Estimates, from a fitted model

Columns: ML-estimated highest zone-centre phonon frequency [cm⁻¹]; ML-estimated modulus of elasticity [GPa]; ML-estimated bulk modulus [GPa]; ML-estimated formation energy [eV/atom]
Be0.3Mg0.7O 760 295 170 -3.11
InK3P2 290 28.9 22 -0.52
MnCu2GeAs4 290 80 74 -0.13
BaO6Se2Sr 820 61 44 -2.14
ZnSiSnO5 1000 154 130 -2.36
CsAlC2 (P4/mmm) 1400 48.7 33 0.02
Bi3MnF11 510 66 55 -2.48
Eu2CN3Cl 1500 81 73 -1.40